Estimated by a model fitted to DFT

| compound | system | theory | remark | result |
|---|---|---|---|---|
| zircon (ZrSiO4) | missing Zr atom beside As replacing a Si atom | estimated HSE06 | shallow levels aren't counted | ε(+1/-1) − E_V 1.33 eV |
| monoclinic HfO2 | nearest-neighbor pair of Sn replacing a Hf atom and substitutional Se on the O sublattice | ML-predicted HSE06 | shallow levels aren't counted | location of ε(+4/+2) above the valence band edge 1.21 eV |